tetragonal Li₂SrSnS₄ [I4̄2m], (1 0 1) slab, from the bulk band edges / ML-DFT-HSE06 / VBM depth below vacuum: 5.52 eV
tetragonal NaCaBN₂ [I4̄m2], (1 1 6) slab, from the bulk band edges / ML-DFT-r2SCAN / VBM depth below vacuum: 3.12 eV
monoclinic NaRb₂AsO₄·Rb₂O [P2₁/m], (1 0 1) slab, from the bulk band edges / ML-DFT-HSE06 / VBM depth below vacuum: 3.60 eV
SbSiTe3 [R-3], (0001) surface, from the bulk band edges / ML-DFT-HSE06 / VBM depth below vacuum: 4.78 eV
monoclinic thionyl fluoride [P2₁], (0 0 1) slab, from the bulk band edges / ML-DFT-HSE06 / VBM depth below vacuum: 9.25 eV
Sc2Ge2O7 [C2/m], (113) surface, from the bulk band edges / ML-DFT-r2SCAN / VBM depth below vacuum: 7.93 eV
tetragonal TlGdMo₂O₈ [P4/nnc], (1 1 2) slab, from the bulk band edges / ML-DFT-HSE06 / VBM depth below vacuum: 7.94 eV
Na2InSbS4 [R-3m], (10-17) surface, from the bulk band edges / ML-DFT-HSE06 / VBM depth below vacuum: 4.87 eV
monoclinic Sc₂ZnO₄ [C2/m], (3 1 1) slab, from the bulk band edges / ML-DFT-r2SCAN / VBM depth below vacuum: 6.08 eV
tetragonal holmium niobate [I4₁/amd], (1 1 0) slab, from the bulk band edges / ML-DFT-r2SCAN (remark: 4f levels left out) / VBM depth below vacuum: 8.22 eV
orthorhombic Rb₂ZnH₄ [Pnma], (1 0 0) slab, from the bulk band edges / ML-DFT-HSE06 / VBM depth below vacuum: 4.88 eV
cubic potassium telluride [Fm3̄m], (3 3 1) slab, from the bulk band edges / ML-r2SCAN+rVV10 / VBM depth below vacuum: 4.18 eV
rhombohedral Y₄Be₃O₉ [R3], (123̄2) slab, from the bulk band edges / ML-DFT-HSE06 / VBM depth below vacuum: 6.62 eV
tetragonal BeIn₂SnSb₄ [I4̄2m], (1 1 0) slab, from the bulk band edges / ML-DFT-HSE06 / VBM depth below vacuum: 4.77 eV
orthorhombic Sb₂Si₂O₇ [Fdd2], (0 1 0) slab, from the bulk band edges / ML-DFT-r2SCAN / VBM depth below vacuum: 7.00 eV
monoclinic Hf₃SnO₈ [P2/c], (0 1 0) slab, from the bulk band edges / ML-DFT-r2SCAN / VBM depth below vacuum: 7.76 eV